Estimates for ideal, clean interfaces

- Pm-3m NdCd(111) on P-3m1 Hf2N2S(0001): ML-estimated r²SCAN+rVV10 (remark: this method failed a lab check: work of separation) interface separation energy 1.71 J m⁻²
- film of P4/nmm CaHCl(001) on P-42_1m BaTe3(001): ML-estimated r²SCAN+rVV10 interface separation energy 0.22 J m⁻²
- film of P6/mmm MgB2(0001) on Fd-3m ZrMo2(111): ML-estimated r²SCAN+rVV10 interface separation energy 7.34 J m⁻²
- film of I4/m Nb5Te4(100) on Ama2 Sr2GeSe4(010): ML-estimated r²SCAN+rVV10 (remark: this method failed a lab check: work of separation) interface separation energy 0.6 J m⁻²
- R-3m KErS2(0001) on F-43m AlAs(110): ML-estimated r²SCAN+rVV10 interface separation energy 0.22 J m⁻²
- film of I4/mmm Sr4P2O(001) on Fm-3m MgO(100): ML-estimated r²SCAN+rVV10 interface separation energy 0.5 J m⁻²
- Fm-3m Al(100) on C2/m TiO(001): ML-estimated r²SCAN+rVV10 interface separation energy 1.82 J m⁻²
- film of Fddd TiSi2(010) on P6/mmm TaB2(10-11): ML-estimated r²SCAN+rVV10 interface separation energy 2.67 J m⁻²